Rough figures, taken from calculations and perturbed at random

{"formula": "monoclinic HfO2", "sg": "P21/c", "case": "complex of an Al_Hf substitution and substitutional titanium on the hafnium sublattice", "xc": "approximate HSE06", "remark": "the host may rearrange around Al_Hf–Ti_Hf(+1); the host may rearrange around Al_Hf(+1)", "binding energy (positive if they attract) (Al_Hf(+1) + Ti_Hf(0) → Al_Hf–Ti_Hf(+1)) [eV]": 0.07}
{"formula": "diamond-cubic Ge", "sg": "Fd-3m", "case": "empty Ge lattice site as a nearest neighbour of Sn at a site normally held by Ge", "xc": "approximate HSE06", "binding energy (positive if they attract) (Fermi level at the conduction band's bottom) [eV]": 0.46}